Estimates, from a fitted model

Columns: ML-estimated ΔH_f [eV per atom]; ML-estimated indentation hardness [GPa]; ML-estimated highest optical phonon frequency [meV]; ML-estimated thermal conductivity [W/(m K)]
Nb₄Si: -0.34 11.4 41.4 13.9
Zr₁₄Ni₅₁: -0.46 6.7 37.4 19.8
HIO₄: -0.31 1.73 237 2.75
ScBr₃ (scandium bromide): -2.0 0.93 35.0 1.70
Si₂As₂O: -0.8 5.7 99.5 7.1
Nd3PTe3 (C2/m): -1.7 2.81 28.6 1.17
Co2O3: -1.3 16.4 83.6 17.2
Zn₂W₃O₈: -2.0 9.4 103 4.80
NbGa₂ (Fd3̄m, cubic): -0.31 6.1 36.1 15.7
SmTa₇O₁₉: -3.2 9.0 116 2.37
Bi₈B₆Te₃Se₆: -0.10 2.15 83.3 1.63
CeGeO₄ (cerium(IV) germanate): -2.8 9.5 94.3 8.0
GaH₃ (gallane): 0.17 1.77 315 6.0
Ta₆Cl₁₁: -1.3 2.50 47.5 4.21
Ag0.72Sn0.28: -0.04 2.65 19.0 58
Fe₀.₀₈P₁.₉₂O₃: -1.9 3.47 154 3.37
Li₂CS₃ (C2/c, monoclinic): -0.74 1.21 149 2.13
DyCrMoO₆: -2.7 8.8 105 2.43
Ni4Sn3: -0.29 5.9 34.5 21.6
Mn₃Bi: 0.02 2.42 29.0 5.2
BaSi3N2Cl8: -1.8 1.62 120 0.84
Na5S3: -1.2 0.84 31.5 3.69
Gd₂IrNi₃: -0.50 5.7 30.6 12.3
Ir₂Se₃ (iridium(III) selenide) (Pbcn, orthorhombic): -0.37 5.9 33.6 6.2
Bi₁₈PtI₅: -0.18 0.72 16.9 0.437
As2F6: -2.2 0.87 85.1 1.29
BaPb₃Se₅O₁₄: -1.3 1.77 99.9 0.93
K2N3: -0.14 1.29 243 2.52
BaAl4O7: -3.5 8.5 119 3.57
Cs₂KNdCl₆: -2.5 0.61 33.3 0.71
PrSn₆Se₈: -0.69 1.14 21.5 0.61
NaZr₃Mo₆NO₂₆: -2.3 4.09 135 1.91